Estimates from a network trained on simulations for known or invented materials.

Calculations on amorphous W84Zr16 with ML-r²SCAN (remark: a learned potential made the glass) yield a density (d) of 15.87 g/cc.

Calculations on a-As43Te57 with ML-r²SCAN+rVV10 (remark: a learned potential made the glass) yield a density (d) of 5.39 g/cc.